Estimates, from a fitted model

For each compound: ML-estimated band gap [eV]; ML-estimated formation enthalpy [eV/at.]; ML-estimated room-temperature thermal conductivity [W m⁻¹ K⁻¹]; ML-estimated bulk modulus [GPa]; ML-estimated Debye temperature [K]
V1.9Rh0.1Zn3O8, 2.7, -2.1, 2.34, 115, 438
K₀.₀₈ScAg₀.₉₂O₂, 3.9, -2.5, 4.73, 132, 366
AlZnSiH, 1.2, -0.07, 7.5, 61, 440
MgPSeO₂, 4.4, -2.0, 4.18, 49.1, 336
Al0.83Fe0.17NaO2, 4.2, -2.7, 4.03, 87, 529
In₉LiTe₁₄, 1.0, -0.47, 1.08, 24.7, 158
Na₂CaPbS₄, 2.3, -1.2, 1.30, 34.0, 250
Ba₃Ce₃In₂Ag₅S₁₃, 2.0, -1.5, 0.65, 50.0, 235
RbAg₅Te₃, 0.61, -0.34, 0.193, 34.6, 136
GdPdO₃ (#62), 1.0, -2.2, 6.6, 164, 372
BaTePO6F, 4.7, -2.5, 1.92, 63, 341
GaP₀.₅Sb₀.₅, 1.5, -0.35, 11.1, 73, 338
Rb₄Mn₃Cd₃SnI₁₈, 2.6, -1.0, 0.371, 13.4, 112
VSi₄P₄, 1.0, -0.32, 8.0, 104, 578
Tb₂MnCuO₆, 1.4, -2.8, 2.35, 171, 424
Zn0.98Hg0.02Te, 2.1, -0.58, 6.5, 49.5, 222
Dy3Al0.5SiS6.3Te0.7, 2.3, -1.8, 0.87, 68, 284
Er(GaS₂)₃, 2.8, -1.3, 1.29, 53, 286
In₀.₂₃Ga₀.₇₇P, 2.2, -0.48, 20.0, 82, 401
KEuSn₀.₀₄Ge₀.₉₆S₄, 1.7, -1.4, 1.33, 27.5, 208
Li₂ZnO₂, 4.6, -2.0, 7.8, 90, 585
Pb₃AsO₄F₃, 4.0, -1.8, 0.88, 47.3, 202
YTeAsO₇, 4.3, -2.1, 4.69, 132, 467
Cl₄Si₀.₉₉Ge₀.₀₁ (#14), 6.9, -1.5, 1.28, 7.0, 153
Tl₄BiAu₃Se₇, 0.80, -0.24, 0.381, 31.7, 128
K₂NaCo₂H₅C₄O₁₄ (#14), 3.7, -1.5, 1.67, 42.6, 404
K₆Ni(TeO₅)₂, 3.0, -1.7, 1.71, 57, 349
Al₁.₁₇Sb₀.₈₃Te₀.₁₅, 1.5, -0.24, 10.3, 55, 274
K₂SeI₆, 1.3, -0.69, 0.497, 14.0, 113
In₀.₆Ga₀.₄P, 1.8, -0.42, 14.1, 76, 343
Cd₂InCuS₄, 1.6, -0.68, 4.09, 62, 241
La₂Ga₀.₃₃Te₀.₀₂Sb₀.₉₈S₅, 1.9, -1.7, 0.92, 52, 259